Estimates, from a fitted model

For each compound: ML-estimated elastic constant C12 [GPa]; ML-estimated Young's modulus [GPa]; ML-estimated θ_D [kelvin]
GdCr5.76Fe0.24Sn6 | 36.1 125 326
F2 | 3.57 8.9 157
Sb0.85Sn0.15 [Fd-3m, no. 227] | 26.1 53 188
TlSc(SeO4)2 | 30.9 52 266
Ni0.8Pt0.2 [Fm-3m, no. 225] | 167 218 376
Hf0.72Y0.28O1.909 | 115 239 466
Nd6Zr6SnO22 | 113 209 487
In0.1B0.9As | 68 223 554
Li2Mn3H8 | 25.4 89 538
Ta2ZnPb3S9 | 25.1 51 206
Ga3As7Pd2O24 | 33.8 77 354
Na0.1128Li0.0072CoO2 | 90 102 428
YGa1.8Al0.2 | 55 133 336
Fe3Br | 54 69 248
Li2Sb0.99PtN0.01 | 84 84 254
Cd3GaAs2P | 40.5 70 225
LaNdPt10 | 141 197 254
ZrFe0.13Co1.87 | 121 189 365
Sr3Y2Ti2In6O19 | 112 184 452
Pt0.81Hg0.19 | 190 156 209
Ta0.37Mo0.63 | 163 279 370
GdO2 | 127 167 402
ZrGe3 | 65 184 407
Ce4CuO7 | 103 151 382
Fe0.24Ni0.76 | 151 224 461
CeSiSe4 | 24.8 52 213
ScSbCu2 | 82 123 302
NaSb0.13Br0.87 | 10.9 25.4 207
SmCdPd [P-62m, no. 189] | 62 74 202
Nb0.67Mo0.33 | 146 163 336
Mo3N4 | 180 391 625